Estimates for ideal, clean interfaces

Q: What does ML-r2SCAN+rVV10 give for tetragonal Pd₄S (001) on top of tetragonal AlGaAs₂ (001) [zincblende (100)] (remark: this method failed a lab check: work of separation)?
A: The separation work is 2.44 J m⁻².

Q: What does ML-r2SCAN+rVV10 give for a film of Au (001) on AlN (112̄0) (remark: this method failed its lab check)?
A: The ideal work of separation (W_sep) is 1.49 J m⁻².

Task: estimate the ML-r2SCAN+rVV10 result for Pnma PtSi(101) on P42/mnm RuO2(110).
Answer: separation work 2.18 J m⁻²

Q: What does ML-r2SCAN+rVV10 give for a film of Fe (110) on B-ended MoB₂ (0001) (remark: this method has passed no lab check, and failed one on pairs that react)?
A: The ideal work of separation (W_sep) is 4.75 J m⁻².

Task: estimate the ML-r2SCAN+rVV10 result for tetragonal MnGa (001) on top of sodalite-type Ca₄Al₆O₁₃ (100) (remark: this method failed a lab check: work of separation).
Answer: separation work 1.17 J m⁻²

Task: estimate the ML-r2SCAN+rVV10 result for cubic MgRh₂O₄ (100) on top of chalcopyrite CuInTe₂ (001).
Answer: separation work 2.43 J m⁻²

Q: What does ML-r2SCAN+rVV10 give for hexagonal LaZn₅ (0001) on top of hexagonal Ta₄AlC₃ (0001)?
A: The separation work is 4.09 J m⁻².

Q: What does ML-r2SCAN+rVV10 give for pyrochlore Bi₂Ir₂O₇ (100) on top of tetragonal Cu₂ZnGeS₄ (001) (remark: this method failed a lab check: work of separation)?
A: The separation work is 1.47 J m⁻².

Q: What does ML-r2SCAN+rVV10 give for cubic SrMg (100) on top of tetragonal Pb₂ZrTiO₆ (100) [perovskite (110)] (remark: this method failed a lab check: work of separation)?
A: The separation work is 2.29 J m⁻².

Q: What does ML-r2SCAN+rVV10 give for AlB2-type YSi₂ (101̄1) on top of hexagonal Mg (0001)?
A: The separation work is 1.45 J m⁻².

Q: What does ML-r2SCAN+rVV10 give for Fm-3m NiSi2(111) on Pnnm OsSb2(110) (remark: this method failed a lab check: work of separation)?
A: The separation work is 1.17 J m⁻².

Task: estimate the ML-r2SCAN+rVV10 result for Fm-3m CaF2(111) on R-3m Bi2Te3(0001).
Answer: separation work 0.2 J m⁻²

Task: estimate the ML-r2SCAN+rVV10 result for L21 Co₂MnAl (100) on top of CsCl-type SmRh (100).
Answer: separation work 4.28 J m⁻²

Task: estimate the ML-r2SCAN+rVV10 result for hexagonal LaGa₂ (0001) on top of C49 ZrSi₂ (021).
Answer: separation work 2.52 J m⁻²

Task: estimate the ML-r2SCAN+rVV10 result for hexagonal WS₂ (0001) on top of tetragonal BiOI (001).
Answer: separation work 0.26 J m⁻²

Q: What does ML-r2SCAN+rVV10 give for hexagonal Ta₂AlC (0001) on top of TiSi2-type RuAl₂ (001) (remark: this method failed a lab check: work of separation)?
A: The separation work is 4.67 J m⁻².

Task: estimate the ML-r2SCAN+rVV10 result for P4/mmm CuAu(101) on R-3m KErS2(10-11) (remark: this method failed a lab check: work of separation).
Answer: separation work 0.81 J m⁻²

Task: estimate the ML-r2SCAN+rVV10 result for orthorhombic Sr₂Si (001) on top of rhombohedral KBrO₃ (112̄0).
Answer: separation work 1.11 J m⁻²

Task: estimate the ML-r2SCAN+rVV10 result for cubic ScAl₃ (111) on top of delafossite PtCoO₂ (0001).
Answer: separation work 6.77 J m⁻²

Q: What does ML-r2SCAN+rVV10 give for Fm-3m Al(100) on R-3m Bi2GeTe4(0001) (remark: this method failed a lab check: work of separation)?
A: The separation work is 0.47 J m⁻².

Q: What does ML-r2SCAN+rVV10 give for fcc Cu (110) on top of rhombohedral RbLaSe₂ (112̄0) (remark: this method failed a lab check: work of separation)?
A: The separation work is 1.03 J m⁻².

Q: What does ML-r2SCAN+rVV10 give for a film of Na (110) on PbO (001) (remark: this method failed a lab check: a work of adhesion's change between two substrates)?
A: The ideal work of separation (W_sep) is 0.31 J m⁻².

Q: What does ML-r2SCAN+rVV10 give for R-3c CaCO3(10-11) on C2/c Nb2O5(100)?
A: The separation work is 0.97 J m⁻².

Q: What does ML-r2SCAN+rVV10 give for tetragonal TiAlN₂ (001) [rock salt (100)] on top of tetragonal CdSnP₂ (110) (remark: this method failed a lab check: work of separation)?
A: The separation work is 1.74 J m⁻².